Estimates, from a fitted model

Specification: ML-estimated bulk modulus of InO₃Sc, 180 GPa
Ni₀.₂Pd₀.₈'s ML-estimated bulk modulus B is 217 GPa.
Datasheet — GeTa₃
ML-estimated bulk modulus ........ 240 GPa
The ML-estimated bulk modulus shown by H₁₂N₆Na₄Zn is 32.1 gigapascals.
Does anyone have the ML-estimated bulk modulus B of Sr₀.₈₄Mg₀.₉₈₇Fe₀.₀₁Mn₀.₀₀₂C₂O₆.₁₆₁ handy?
It's 89 gigapascals.
-- ML-estimated incompressibility of Be₂O₄Sn (No. 148) is 180 gigapascals
Subject: PbRuSi ML-estimated bulk modulus
Hi, the value is 120 GPa.